About these data: all values are estimated by a machine-learned model of the named method and are neither calculated nor measured. Some random noise has been added.

With surrogate r²SCAN, the dopant segregation energy (best interface site relative to the semiconductor interior, negative if the interface is preferred) for the Ta$_{0.6}$Si$_{0.4}$O$_{2.3}$/Si (100) heterointerface hosting tellurium occupying one Si site (remark: an idealized interface; a learned potential made the glass) is -1.1 eV.
Checked the surrogate r²SCAN segregation energy (negative when the best interface site is more stable than a site inside the semiconductor) for antimony on a host lattice site sitting between the HfO$_{2}$ film and the Si (100) surface (remark: an idealized interface; a learned potential made the glass) and got -0.8 eV.
The segregation energy for one platinum atom in an interstitial position at an interface site in the Zr$_{0.6}$Tm$_{0.4}$O$_{1.54}$N$_{0.17}$/Si (100) stack (remark: an idealized interface; a learned potential made the glass), according to surrogate r²SCAN, is -1.00 eV.
We consider a single gold interstitial sitting between the ZrGe$_{2}$ film and the Si (100) surface (remark: an idealized interface), for which the surrogate r²SCAN interface segregation energy (lowest-energy interface site minus semiconductor bulk site) is -2.1 eV.
We consider the S_Si substitutional defect at the plane of contact between NiGe and Si (111) (remark: an idealized interface), for which the surrogate r²SCAN bulk-to-interface segregation energy is -1.5 eV.
In surrogate r²SCAN, the minimum segregation energy (interface minus semiconductor interior, at the most favourable site) associated with an extra tantalum atom between lattice sites sitting between the Ca$_{0.8}$Ge$_{0.2}$O$_{1.2}$ film and the SiGe (100) surface (remark: an idealized interface; a learned potential made the glass) is -2.6 eV.
Modelling the Ag$_{3}$Sb/Si (111) interface with the indium-on-Si substitution (remark: an idealized interface) with surrogate r²SCAN, one finds that the energy of segregation (dopant at the optimal interface site minus dopant in the semiconductor) is about -1.2 eV.
With surrogate r²SCAN, the segregation energy (minimum dopant energy over interface sites minus its energy within the semiconductor) for one sulfur atom in place of a host Si atom where V$_{4}$As$_{3}$ meets Si (111) (remark: an idealized interface) is -2.14 eV.
In surrogate r²SCAN, the segregation energy associated with aluminum substituting for Si at the plane of contact between Au and SiGe (100) (remark: an idealized interface) is -0.8 eV.
We report the surrogate r²SCAN segregation energy (final minus initial energy as the dopant leaves the semiconductor interior for the best interface site) for nickel at an interstitial site in the interfacial region of ZrVSi (relaxed from COD 9008332)/Si (100) (remark: an idealized interface) as about -1.3 eV.
Q: What is the surrogate r²SCAN segregation energy (final minus initial energy as the dopant leaves the semiconductor interior for the best interface site) for substitutional phosphorus on the Si site at the plane of contact between TiCu (relaxed from COD 1524654) and Si (100) (remark: an idealized interface)? A: -1.7 eV.
For reference, the surrogate r²SCAN minimum segregation energy (interface minus semiconductor interior, at the most favourable site) for an interstitial hafnium atom at the interface that Si (100) forms with Zr$_{5}$Ge$_{3}$ (remark: an idealized interface) is about -3.42 eV.
Q: What is the surrogate r²SCAN interface segregation energy (lowest-energy interface site minus semiconductor bulk site) for the Na_i defect where PtGe meets Si (111) (remark: an idealized interface)? A: -1.9 eV.
